Estimated by a model fitted to DFT

formula, theory, remark, separation work [J/m2]
Re(101̄1)/Tm(101̄1), ML-predicted r2SCAN+rVV10, -, 3.99
ZrTe(101̄1)/ferroelectric orthorhombic HfO₂(210), ML-predicted r2SCAN+rVV10, this method failed a lab check: work of separation, 1.82
hexagonal C(0001)/TaON(100), ML-predicted r2SCAN+rVV10, this method failed a lab check: work of separation, 0.41
I4/mmm WSi2(110) on P63/mmc Zr(10-11), ML-predicted r2SCAN+rVV10, -, 4.14
AlAs(110)/Ca₃Ti₂O₇(100), ML-predicted r2SCAN+rVV10, -, 0.94
hexagonal C(0001)/Cu₃Au(111), ML-predicted r2SCAN+rVV10, -, 0.44
ScPt(110)/NbSi₂(101̄0), ML-predicted r2SCAN+rVV10, -, 3.16
Fd-3m Ca2Ta2O7(110) on Pn-3m Cu2O(110), ML-predicted r2SCAN+rVV10, -, 1.33
RbLaS₂(101̄1)/Se(101̄0), ML-predicted r2SCAN+rVV10, -, 0.31
NbSi₂(101̄1)/hexagonal Co(101̄0), ML-predicted r2SCAN+rVV10, -, 4.34
ZrNi₃(101̄0)/YSb(100), ML-predicted r2SCAN+rVV10, -, 2.4
B₁₃C₂(011̄2)/SiO₂(101) [P4₁2₁2], ML-predicted r2SCAN+rVV10, this method failed a lab check: work of separation, 2.76